Calculated results with some random noise added

diamond cubic Si, As_Si-B_Si pair | approximate HSE06 | binding energy for E_F pinned at mid-gap 0.38 eV
4H-SiC, nearest-neighbour pair of one P atom in place of a host Si atom and a single Cl atom replacing C | approximate HSE06 | energy gain upon Cl_C(0) + P_Si(+1) → Cl_C–P_Si(+1) 1.51 eV
Hf0.5Zr0.5O2 in hafnia's polar orthorhombic form, with Hf and Zr in alternate (001) planes, substitutional La on the Hf sublattice next to La replacing a Hf atom | approximate HSE06 (remark: La_Hf–La_Hf(-2) can rearrange into a lower defect; La_Hf–La_Hf can rearrange into a lower defect) | fixed-charge binding energy (q = -2) -0.08 eV
β-Ga2O3 (space group C2/m), S atom occupying an O site beside In replacing a Ga atom | approximate HSE06 | binding energy (positive if they attract) (between neutral defects) -0.16 eV
hexagonal GaN, complex of an empty N lattice site and C on the Ga sublattice at nearest-neighbour separation | approximate HSE06 (remark: C_Ga–v_N can rearrange into a lower defect) | equilibrium binding energy at the conduction band's bottom 1.86 eV
ZrSiO4 (space group I41/amd), Al_Si substitutional defect paired with one Al atom in place of a host Si atom at nearest-neighbour distance | approximate HSE06 | charge-neutral pair binding energy 0.54 eV
monoclinic HfO2, Sn at a Hf site paired with Zr replacing a Hf atom | approximate HSE06 | binding energy at E_F = mid-gap 0.14 eV
wurtzite AlN (space group P63mc), Be-on-Al substitution paired with Be substituting for Al at nearest-neighbour distance | approximate HSE06 | binding energy of the pair in charge state -1 0.25 eV